1. orthorhombic AsLi2NaS4 [No. 31]: ML-r²SCAN vt 2.24 km/s